Estimated by a model fitted to DFT

| Formula | Functional | Remark | Ideal work of separation [J/m^2] |
|---|---|---|---|
| Ir(111) on Zr-ended Zr2SnC(0001) (211 MAX structure) | surrogate r2SCAN+rVV10 | this method has passed no lab check, and failed one on pairs that react | 5.63 |
| TaN(11-20) [P-62m]/cubic LaMg2(100) interface | surrogate r2SCAN+rVV10 | - | 2.84 |
| P6/mmm NbB2(0001) on Pm-3m NdCd(110) | surrogate r2SCAN+rVV10 | - | 3.38 |
| trigonal Ti3O(0001)/palmierite-type Ba3V2O8(0001) interface | surrogate r2SCAN+rVV10 | this method failed a lab check: work of separation | 0.51 |
| Pnma TiSi(210) on Fm-3m Rh(100) | surrogate r2SCAN+rVV10 | - | 4.83 |
| cubic Ir(111)/cubic RuAl(100) interface | surrogate r2SCAN+rVV10 | - | 5.34 |
| bcc W(100)/trigonal TiTe2(0001) interface | surrogate r2SCAN+rVV10 | - | 2.23 |
| fcc Al(100)/rhombohedral NaInSe2(01-12) interface | surrogate r2SCAN+rVV10 | this method failed a lab check: work of separation | 0.56 |
| tetragonal TiAl(001)/orthorhombic CaTi2O4(001) interface | surrogate r2SCAN+rVV10 | - | 2.88 |
| tetragonal BaNb4O6(001)/Pu2C3-type Y2C3(100) interface | surrogate r2SCAN+rVV10 | - | 1.97 |
| interface between Ir(111) and Ta-ended TaN(0001) (tungsten carbide type) | surrogate r2SCAN+rVV10 | this method has passed no lab check, and failed one on pairs that react | 6.52 |
| L12 VIr3(100)/α-Ti3SiC2(0001) interface | surrogate r2SCAN+rVV10 | - | 6.3 |
| cubic LaSe(100)/tetragonal Hf3Te2(001) interface | surrogate r2SCAN+rVV10 | - | 0.82 |
| P63/mmc Ti(0001) on P21/c TaON(100) | surrogate r2SCAN+rVV10 | this method failed a lab check: work of separation | 3.9 |
| tetragonal TiAl(101)/orthorhombic Y3TaO7(110) interface | surrogate r2SCAN+rVV10 | this method failed a lab check: work of separation | 1.96 |
| CsCl-type TmTl(100)/monoclinic NbSb2(20-1) interface | surrogate r2SCAN+rVV10 | - | 2.57 |
| Pm-3m ZrIr3(111) on P63/mmc BaAgSb(0001) | surrogate r2SCAN+rVV10 | this method failed a lab check: work of separation | 0.91 |
| L12 NbRh3(110)/oP10-CrB4(100) interface | surrogate r2SCAN+rVV10 | - | 5.4 |
| tetragonal MoSi2(110)/trigonal Sc2C(01-11) interface | surrogate r2SCAN+rVV10 | - | 2.81 |
| P-4m2 InGaAs2(001) [zincblende (100)] on F-43m ZnTe(100) | surrogate r2SCAN+rVV10 | - | 0.86 |
| tetragonal Ta4N5(001)/tetragonal TaTe4(100) interface | surrogate r2SCAN+rVV10 | - | 1.16 |
| P-3m1 Ta2C(0001) on P63/mmc WSe2(0001) | surrogate r2SCAN+rVV10 | this method failed a lab check: work of separation | 1.26 |
| I-4 Cu2ZnSnS4(001) on P-43m Cu3VS4(100) | surrogate r2SCAN+rVV10 | - | 1.39 |
| tetragonal Zr3Te(110)/cubic CoAl(110) interface | surrogate r2SCAN+rVV10 | - | 3.95 |